Estimated by a model fitted to DFT

surrogate r²SCAN+rVV10 run on hexagonal Ru(10-10) deposited on cubic YZn(111) finished: work of separation = 3.8 J/m²
surrogate r²SCAN+rVV10 run on D0a Cu3Al(100) deposited on trigonal Ti6O(0001) finished: work of separation = 4 J/m²
surrogate r²SCAN+rVV10 run on cubic ErSb(100) deposited on cubic VN(100) finished: work of separation = 1.2 J/m²
surrogate r²SCAN+rVV10 run on Im-3m Na(110) on P63mc ZnS(10-10) [4H polytype] (remark: this method failed a lab check: work of separation) finished: work of separation = 0.8 J/m²
surrogate r²SCAN+rVV10 run on tetragonal TaO2(101) deposited on tetragonal CuInS2(103) (remark: this method failed a lab check: work of separation) finished: work of separation = 1.7 J/m²
surrogate r²SCAN+rVV10 run on P63/mmc Mo2GaC(0001) on I4/mmm Ba2SnO4(001) (remark: this method failed a lab check: work of separation) finished: work of separation = 1.3 J/m²
surrogate r²SCAN+rVV10 run on cubic CoSi(110) deposited on face-centered cubic Th(111) finished: work of separation = 3.4 J/m²
surrogate r²SCAN+rVV10 run on body-centered cubic Nb(100) deposited on tetragonal Hf2Si(001) finished: work of separation = 4.8 J/m²
surrogate r²SCAN+rVV10 run on trigonal TiSe2(0001) deposited on rutile-type RuO2(110) finished: work of separation = 0.4 J/m²
surrogate r²SCAN+rVV10 run on Y(0001) on Ti2N(101) (anti-rutile structure) (remark: this method has passed no lab check, and failed one on pairs that react) finished: work of separation = 2.6 J/m²
surrogate r²SCAN+rVV10 run on P-6m2 TaN(10-10) on Fm-3m Ac(111) finished: work of separation = 2.5 J/m²
surrogate r²SCAN+rVV10 run on delafossite PtCoO2(0001) deposited on tetragonal Ba2ZrO4(001) (remark: this method failed a lab check: work of separation) finished: work of separation = 1.7 J/m²
surrogate r²SCAN+rVV10 run on CoAl(110) on Li3PO4(110) (lithiophosphate structure) (remark: this method failed a lab check: a work of adhesion's change between two substrates) finished: work of separation = 0.5 J/m²
surrogate r²SCAN+rVV10 run on P63/mmc AuSn(10-11) on P213 CoSi(100) finished: work of separation = 2 J/m²
surrogate r²SCAN+rVV10 run on monoclinic As2Te3(001) deposited on InSe(0001) [P-6m2] finished: work of separation = 0.2 J/m²
surrogate r²SCAN+rVV10 run on tetragonal Co2B(110) deposited on CsCl-type TiTc(100) finished: work of separation = 4.8 J/m²
surrogate r²SCAN+rVV10 run on bct In(101) deposited on 3C-Ag(110) finished: work of separation = 1.7 J/m²
surrogate r²SCAN+rVV10 run on I4/m Nb5Se4(100) on Ia-3 In2O3(100) (remark: this method failed a lab check: work of separation) finished: work of separation = 1.4 J/m²
surrogate r²SCAN+rVV10 run on cubic TaIr3(100) deposited on cubic SrZrO3(100) (remark: this method failed a lab check: work of separation) finished: work of separation = 2.2 J/m²
surrogate r²SCAN+rVV10 run on tetragonal SrGa4(103) deposited on tetragonal NbRu(110) finished: work of separation = 3 J/m²
surrogate r²SCAN+rVV10 run on Ag(111) on top of YAlO3(001) (remark: this method failed a lab check: a work of adhesion's change between two substrates) finished: work of separation = 0.8 J/m²
surrogate r²SCAN+rVV10 run on SnSe(100) [Pnma] deposited on cubic FeSi(110) finished: work of separation = 1.2 J/m²
surrogate r²SCAN+rVV10 run on Pt(001) on WO2(100) (tugarinovite structure) (remark: this method has passed no lab check, and failed one on pairs that react) finished: work of separation = 2.3 J/m²
surrogate r²SCAN+rVV10 run on R-3m Cs2O(0001) on I4/mmm Sr4P2O(101) finished: work of separation = 0.4 J/m²